# ML estimates

Crystal  Symmetry  Functional  Result
Rb2NaBiBr6  #87  ML-r2SCAN shifted to the HSE06 gap + SOC  ordinary-ray index of refraction at a wavelength of 589 nm 2.07
NaMgZnAlS4  P-42c  ML-DFT-r2SCAN  maximum longitudinal piezoelectric strain coefficient 5.5 pC/N